# Approximate values from a learned model (not calculations)

When Mg3Zn8SiWO16 in P42nm is calculated with ML-r2SCAN, the mh is 2.03 m₀.

We ran ML-r2SCAN on Be4TeO7 in F-43m and found that its effective mass of electrons is 0.43 m₀.

When F at the O position in Pb2Sb2Si2O9 in C2/c is calculated with ML-r2SCAN with HSE06 band edges (remark: further charges may be stable), the E(+1/0) - E_VBM is 3.19 eV.

When Hf2Cu2O5 (123) in Immm is calculated with ML-r2SCAN, the E_vac − E_VBM is 4.84 eV.

We ran ML-HSE06 on an O self-interstitial in BaSnB2O6 in R-3 (remark: further charges may be stable) and found that its E(+1/0) - E_VBM is 0.85 eV.

When monolayer GaTe on NiTe2 is calculated with ML-r2SCAN+rVV10 with HSE06 band edges (remark: this method failed a lab check), the electron barrier height is 0.92 eV.

When ZnCrO(PO4) in C2/c is calculated with ML-r2SCAN+U, the effective mass of electrons is 2.23 m₀.

When Ti2Hf3Rb5Cs5O15 in P-4n2 is calculated with ML-r2SCAN+rVV10, the effective mass of electrons is 0.66 m₀.